# Learned estimates of DFT results for materials that may not exist (not first-principles results)

ML-r²SCAN gives Ca2Ni4Ga3Ge (P-4m2) a plasma frequency of 4.46 eV.

ML-r²SCAN gives HfTiMoZn (P4mm) a plasma frequency of 4.58 eV.

ML-r²SCAN gives Zr3TiIn2 (Cmmm) a plasma frequency of 2.16 eV.

ML-r²SCAN gives Sr2AgSi3 (Cm) a plasma frequency of 2.46 eV.

ML-r²SCAN predicts that TiWIr6 (P4/mmm) has a plasma frequency of 5.24 eV.

ML-r²SCAN gives Sc5Co2Si (I4/mcm) a plasma frequency of 1.83 eV.

ML-r²SCAN predicts that Y2FeAl (P21/m) has a plasma frequency of 2.13 eV.

ML-r²SCAN predicts that SrCu2Ga5 (Immm) has a plasma frequency of 5.49 eV.